Approximate values: calculated results with some random noise added.

Within the approximate DFT (r2SCAN) approximation, the W_sep (unrelaxed) for Mo3Hf/a-Al2O3 (remark: a learned potential made the glass) takes the value about 2.55 J m⁻².
[approximate DFT (r2SCAN)] The W_sep (unrelaxed) for largely disordered CrHf/a-HfSiO4, with 7 O/nm² at the interface (remark: a learned potential made the glass) is about 2.1 J m⁻².
We consider the Ag (111)/ML PdSe2 junction, for which the approximate r²SCAN+rVV10 Wad (unrelaxed) is 0.2 J m⁻².
The table lists the approximate r²SCAN+rVV10 Wad (unrelaxed) for monolayer h-BN on NbN(100) as 1.1 J m⁻².
The W_sep (unrelaxed) obtained with approximate DFT (r2SCAN) for crystalline Hf3Al on amorphous HfSiO4 with 2 O/nm² between them (remark: a learned potential made the glass) is about 2.26 J m⁻².
Approximate DFT (r2SCAN) puts the W_sep (unrelaxed) for largely disordered OsZr/a-HfO2, with 2 O/nm² at the interface (remark: a learned potential made the glass) at about 4.1 J m⁻².
With exchange and correlation described by approximate r²SCAN+rVV10, the Wad (unrelaxed) for the NiTe2/ML phosphorene junction is 0.55 J m⁻².
We consider the NiSi2 (110)/ML MoS2 junction, for which the approximate r²SCAN+rVV10 Wad (unrelaxed) is 0.09 J m⁻².
What does approximate r²SCAN+rVV10 give for the Wad (unrelaxed) of the VSe2/ML PtS2 junction? about 0.46 J m⁻².
If you need the Wad (unrelaxed) for monolayer MoSSe (S side down) on CoSi2(111), approximate r²SCAN+rVV10 gives 0.09 J m⁻².
The W_sep (unrelaxed) obtained with approximate DFT (r2SCAN) for MoNb/a-HfO2 (remark: a learned potential made the glass) is about 2.53 J m⁻².
